Approximate values from a learned model for materials that may not exist (not simulated directly):

Calculations on C4N12Sc9Ti3Zr4 [Pm-3m] with ML-r2SCAN meta-GGA yield a Drude plasma frequency of 3.79 eV.
Calculations on a substitutional aluminum impurity at the boron site (Al_B) in BSe (boron monoselenide) [P63/mmc] with ML-HSE06 hybrid DFT (remark: further charges may be stable) yield a donor level (+1/0) above Ev of 0.01 eV.
With ML-r2SCAN meta-GGA, we obtain for NbTi2Y6 [P6/mmm] a Drude plasma frequency of 1.94 eV.
Calculations on a neutral vacant silicon site (Va_Si) in BaLaSi2Zn2 [P-3m1] (silicon-rich environment) with ML-r2SCAN meta-GGA yield a formation energy of 2.27 eV.
Calculations on migration of the magnesium vacancy in MgCN2 (magnesium cyanamide) [I-42d] (ion charge: 2, path: the easiest) with ML-r2SCAN on a learned potential's paths yield a diffusion energy barrier of 0.73 eV.
Calculations on Ge4MoTi [P6222] with ML-r2SCAN meta-GGA yield a Drude plasma frequency of 2.94 eV.
With an ML model of a dielectric-dependent hybrid with spin–orbit coupling, we obtain for the junction between β-In0.25Al0.75GaO3 and β-AlGaO3 grown on β-Al1.25Ga0.75O3(010) (remark: this method failed a lab check) a valence band offset ΔEv (positive if lower in the second layer) of 0.08 eV.
Calculations on F2Se5W2 (100) [C2/c] with ML-r2SCAN+D4 yield a VBM depth below vacuum of 5.79 eV.